Surrogate-model predictions for possibly hypothetical materials

## Pb2CdO2Cl2 [C2/m]
ML-r2SCAN+rVV10 results
remark: without LO-TO splitting
highest phonon wavenumber at q = 0 (without LO–TO splitting): 496 1/cm